Estimates, from a fitted model

For each compound: ML-estimated shear modulus [GPa]; ML-estimated melting point [K]; ML-estimated enthalpy of formation from the elements [eV/atom]; ML-estimated Debye temperature Θ_D [K]
Ba₀.₃₂Ca₀.₆₈Cd₂As₂ 31.2 1400 -0.69 252
Ba4Fe6S13 [Iba2] 17.7 1300 -1.24 244
Hg0.94Zn0.06Se 15.3 1000 -0.25 150
PdNbCo₂Sb₂ 55 1300 -0.32 298
RbYF₄ 22.7 1200 -3.99 306
VSb 54 1600 -0.22 303
FeH₆Cl₃O₃ 10.2 420 -1.06 283
Si₀.₂Al₀.₈ 32.3 840 -0.03 421
Na2CoO2 28.0 1300 -1.50 389
SiBMo [Cmcm] 174 2200 -0.45 720
Au₂Se₃ 13.6 760 0.00 149
ZrSO4 33.7 1300 -2.53 397
Cu₂Sn [Fm3̄m] 38.7 960 -0.04 284
WMoV 100 2500 -0.06 385
ZnO₆N₂ 11.4 560 -0.63 280
KCaBrCl₂ 11.7 950 -2.49 222
Bi₁₂SbBr₁₄Cl₂ 7.8 590 -0.60 116
YNb₂Ga 45.0 1700 -0.33 285
Al0.76Ge0.04Co6.32W0.88 100 1500 -0.10 451
MoNbTi 55 2100 -0.12 341
CaAl 24.2 1200 -0.30 373
NaLiCrO₄ 20.9 950 -2.03 405
Fe3SiSO8 40.4 1300 -1.92 472
Li₃OI 28.5 1100 -1.77 349
Al₂Ho₂SrO₇ 111 2100 -3.66 583
B2O2.82S0.18 35.7 840 -2.55 574
Cl3Co 13.6 520 -0.87 228
LaO₅ 21.5 970 -1.60 299
GdIO 23.6 1800 -2.96 199
Zn₀.₇₄Fe₀.₁₂₆Mn₀.₀₅₄Mg₀.₀₈Sc₂O₄ 72 2200 -3.33 595
CaP2 33.0 1400 -0.87 401
Li₀.₉₆Cs₀.₀₄F 41.7 1000 -3.21 616